# Approximate values from a learned model for materials that may not exist (not simulated directly)

Within ML-r²SCAN+rVV10, a neutral missing O atom (VO) in Mg2TiO4 (space group I-4) (O-rich conditions) is found to have a ΔEf of 6.39 eV.

Within ML-r²SCAN, a neutral missing Ga atom (VGa) in Sr2CaGa6O12 (space group R-3) (Ga-rich conditions) is found to have a ΔEf of 8.38 eV.

Within ML-r²SCAN, a neutral missing Sn atom (VSn) in RhSn3 (space group Cmce) (Sn-rich conditions) is found to have a ΔEf of 1.05 eV.

Within ML-r²SCAN, a neutral missing Hf atom (VHf) in Hf2RhC (space group P63/mmc) (Hf-rich conditions) is found to have a ΔEf of 4.57 eV.

A neutral missing Se atom (VSe) in Sc3InSe6 (space group C2/c) (Se-rich conditions) was studied in ML-r²SCAN, where its ΔEf equals 2.40 eV.

Within ML-r²SCAN+U, a neutral missing vanadium atom (Va_V) in K3Sr13Mn3V7O6 (space group R-3m) (V-rich conditions) is found to have a ΔEf of 1.44 eV.

A neutral missing Tl atom (VTl) in TlCuZn10S12 (space group Cm) (Tl-rich conditions) was studied in ML-r²SCAN+rVV10, where its ΔEf equals 1.62 eV.

Within ML-r²SCAN, a neutral missing C atom (Va_C) in TaV2C (space group I4/mmm) (C-rich conditions) is found to have a ΔEf of 2.87 eV.

Within ML-r²SCAN, a neutral missing O atom (VO) in BiAuSc2O6 (space group Ibca) (O-rich conditions) is found to have a ΔEf of 2.22 eV.

A neutral missing Al atom (VAl) in Rb2Al7Ga3Sn4Os4 (space group P21) (Al-rich conditions) was studied in ML-r²SCAN, where its ΔEf equals 2.39 eV.

A neutral missing Sr atom (VSr) in zinc-blende SrSe (Sr-rich conditions) was studied in ML-r²SCAN, where its ΔEf equals 7.01 eV.

A neutral missing Ru atom (Va_Ru) in Ta2V4Ru3Se9 (space group P-1) (Ru-rich conditions) was studied in ML-r²SCAN+rVV10, where its ΔEf equals 1.79 eV.

Within ML-r²SCAN, a neutral missing O atom (VO) in Co2Zn4HfO4S5 (space group P-4m2) (O-rich conditions) is found to have a ΔEf of 4.63 eV.

A neutral missing Lu atom (VLu) in perovskite LaLuO3 (Lu-rich conditions) was studied in ML-r²SCAN, where its ΔEf equals 13.43 eV.

Within ML-r²SCAN+rVV10, a neutral missing Re atom (VRe) in WReS4 (space group P-6m2) (Re-rich conditions) is found to have a ΔEf of 5.55 eV.

Within ML-r²SCAN, a neutral O vacancy in Y2MnFeO6 (space group P21/c) (O-rich) is found to have a ΔEf of 4.44 eV.